# Properties predicted by machine learning for real and hypothetical materials (not simulated directly)

We ran ML-r²SCAN on a dilute solid solution of tin in bcc W and found that its E_sol relative to the pure solute element is 1.84 eV.
We ran ML-r²SCAN on a dilute As solute in Cu [Fd-3m] and found that its E_sol relative to the pure solute element is 0.29 eV.
When a dilute Nb solute in Au [Fm-3m] is calculated with ML-r²SCAN, the E_sol relative to the pure solute element is 0.14 eV.
When a dilute solid solution of titanium in bcc Ca is calculated with ML-r²SCAN, the E_sol relative to the pure solute element is 1.17 eV.
When a dilute solid solution of cobalt in Sn [Im3̄m] is calculated with ML-r²SCAN, the E_sol relative to the pure solute element is 1.22 eV.
We ran ML-r²SCAN on a dilute solid solution of iron in Mo [Im3̄m] and found that its E_sol relative to the pure solute element is 0.61 eV.
We ran ML-r²SCAN on a dilute solid solution of iron in Hf [Im3̄m] and found that its E_sol relative to the pure solute element is 0.79 eV.
When a dilute solid solution of antimony in Ta [P6/mmm] is calculated with ML-r²SCAN, the E_sol relative to the pure solute element is -0.57 eV.
We ran ML-r²SCAN on a dilute solid solution of molybdenum in Cr [Im3̄m] and found that its E_sol relative to the pure solute element is 0.59 eV.
When a dilute solid solution of barium in Sb [Im3̄m] is calculated with ML-r²SCAN, the E_sol relative to the pure solute element is -1.60 eV.